Task: estimate the ML-r2SCAN result for AgMnS2 [R-3m].
Answer: wavelength of the dip in R(λ) 559 nm

Q: What does ML-r2SCAN give for Ir3NiZn [Cmcm]?
A: The wavelength of the dip in R(λ) is 533 nm.

Task: estimate the ML-r2SCAN result for SrNi2As2 [I4/mmm].
Answer: wavelength of the dip in R(λ) 434 nm

Task: estimate the ML-r2SCAN result for ZrTa2Ni [P4mm].
Answer: wavelength of the dip in R(λ) 422 nm

Task: estimate the ML-r2SCAN result for CoPtZnGa [F-43m].
Answer: wavelength of the dip in R(λ) 494 nm

Q: What does ML-r2SCAN give for Ru2CoGa3 [P4/mmm]?
A: The wavelength of the dip in R(λ) is 558 nm.

Q: What does ML-r2SCAN give for Ba2Ca6CuAu3C4 [Cc]?
A: The wavelength of the dip in R(λ) is 491 nm.

Q: What does ML-r2SCAN give for HfTiGaFe [F-43m]?
A: The wavelength of the dip in R(λ) is 524 nm.

Q: What does ML-r2SCAN give for CaSc6FePd5Rh5 [Immm]?
A: The wavelength of the dip in R(λ) is 430 nm.

Task: estimate the ML-r2SCAN result for ScNiSnIr3Pd [F-43m].
Answer: wavelength of the dip in R(λ) 534 nm

Task: estimate the ML-r2SCAN result for Mg8Ti4AlGa2Rh [R3].
Answer: wavelength of the dip in R(λ) 448 nm

Q: What does ML-r2SCAN give for Sc7Co2Te2 [R-3]?
A: The wavelength of the dip in R(λ) is 518 nm.

Task: estimate the ML-r2SCAN result for Pd4Ni5In [P4/mmm].
Answer: wavelength of the dip in R(λ) 474 nm

Q: What does ML-r2SCAN give for Ba2Y2Ir2Pd9 [F-43m]?
A: The wavelength of the dip in R(λ) is 505 nm.

Q: What does ML-r2SCAN give for Ti3SbCa [Cmcm]?
A: The wavelength of the dip in R(λ) is 452 nm.

Task: estimate the ML-r2SCAN+rVV10 result for Si3Ge2Te6 [R-3m].
Answer: wavelength of the dip in R(λ) 472 nm

Q: What does ML-r2SCAN give for TiRhIrGa [F-43m]?
A: The wavelength of the dip in R(λ) is 539 nm.

Q: What does ML-r2SCAN give for Hg3Zn2Ga [Pmmn]?
A: The wavelength of the dip in R(λ) is 632 nm.

Q: What does ML-r2SCAN give for Hf5Ir6Ru2S15 [Pm-3m]?
A: The wavelength of the dip in R(λ) is 583 nm.

Task: estimate the ML-r2SCAN result for Sc3CuZn3Ge2 [P-62m].
Answer: wavelength of the dip in R(λ) 546 nm

Q: What does ML-r2SCAN+rVV10 give for Rb3CaCe3S8 [R-3m]?
A: The wavelength of the dip in R(λ) is 572 nm.

Q: What does ML-r2SCAN give for Ba2MgCu3N4 [P-4m2]?
A: The wavelength of the dip in R(λ) is 567 nm.

Task: estimate the ML-r2SCAN+rVV10 result for La4SeI4 [C2/m].
Answer: wavelength of the dip in R(λ) 456 nm

Task: estimate the ML-r2SCAN result for AcMn2Bi6O16 [C2/m].
Answer: wavelength of the dip in R(λ) 571 nm